Estimates, from a fitted model

# ML-estimated bulk modulus B [GPa]; ML-estimated average atomic volume [Å³]; ML-estimated formation enthalpy [eV/atom]; ML-estimated thermal conductivity λ [W m⁻¹ K⁻¹]; ML-estimated highest optical phonon frequency [cm-1]
Cs0.83Co0.086Ni1.634Se2: 26.1, 25.0, -0.66, 1.4, 294
Ca2O: 41.1, 24.9, -2.14, 78, 338
Fe1.9Sn2.1: 79, 18.24, -0.06, 8, 255
Ir2Sr3O9: 102, 13.08, -1.88, 2.6, 742
Mo2O8Sn: 44.0, 15.31, -1.90, 3.9, 997
Ga4Ho: 75, 18.94, -0.45, 22, 242
Nb4Na10O15: 72, 12.39, -2.51, 2.2, 730
OsAs: 215, 15.30, -0.10, 10, 281
Ni2V9S6: 129, 13.77, -0.84, 4.6, 418
TcZnO3: 190, 10.59, -1.71, 5.0, 706
Bi0.46Sb1.54YO4Cl [P4/mmm]: 76, 16.15, -2.22, 1.6, 603
Ru3NbPb4O12: 127, 13.01, -1.49, 1.5, 719
EuGdO3: 142, 14.67, -3.62, 3.8, 572
AlPrH6: 59, 9.54, -0.33, 3.9, 1668
PO2: 25.5, 13.53, -2.17, 5.0, 1339
Sr5B2H4O10: 59, 12.47, -2.60, 2.3, 3053
LiGaCr4O8: 189, 10.02, -2.39, 5.8, 720
ZnCS3: 29.1, 19.49, -0.33, 1.7, 1179
Bi5Eu9O5: 45.6, 26.2, -2.12, 2.5, 286
BiNaRb3ClO7: 31.6, 17.91, -1.36, 0.61, 877
KCaZn2F7: 60, 13.55, -3.15, 1.9, 560
Tb2OSe2: 84, 21.5, -2.78, 2.0, 410
LaBi12Os4: 81, 26.5, -0.02, 0.9, 179
Yb0.1B0.9: 185, 8.63, -0.37, 20, 1234
AuNi22: 187, 11.17, 0.00, 120, 296
clinopyroxene CaFeGe2O6: 110, 12.07, -2.22, 3.7, 854
Cs4Si24: 78, 21.2, -0.07, 11, 489
NiH6SiO6: 71, 7.72, -1.53, 2.7, 3301
Mn3Al2Se3O12: 84, 12.40, -1.96, 2.3, 879
Be0.06Zn0.94O [P63mc]: 145, 11.72, -1.87, 17, 655
In2Er2O7: 182, 13.08, -2.85, 3.4, 678
KTl6Sn3F19: 25.3, 17.52, -2.40, 0.79, 547